These calculated values have been blurred a little, so none is exact

At the approximate HSE06 level, Sn on Hf's site next to Ta on Hf's site in monoclinic HfO2 in P21/c shows a pair binding energy at total charge +1 of 0.05 eV.